Estimates, from a fitted model

For each compound: ML-estimated transverse sound velocity [km/sec]; ML-estimated compression modulus [GPa]
V<sub>0.61</sub>Ni<sub>0.39</sub> = 3.23, 197
TeSn<sub>0.93</sub>In<sub>0.07</sub> = 1.90, 37.1
Sr<sub>2</sub>SiTe<sub>2</sub>S<sub>2</sub> = 2.03, 37.4
I-42d CuInSe1.94Te0.06 = 1.98, 56
Si<sub>2</sub>BN = 6.7, 180
ZrPdS<sub>3</sub> = 2.18, 46.0
TiZnN<sub>2</sub>Sb<sub>2</sub> = 2.65, 77
MoHfTb = 1.80, 86
Ca0.6Sr0.4Al2Ge2 = 3.24, 62
Ti3InC2 = 4.50, 168
SrSbO = 2.22, 49.5
Mn<sub>3</sub>O = 3.24, 119
Ca<sub>0.9</sub>Sr<sub>0.1</sub> = 2.28, 17.4
Si<sub>0.02</sub>C<sub>0.98</sub> = 11.9, 413
MnSi<sub>2</sub> (manganese disilicide) = 4.84, 152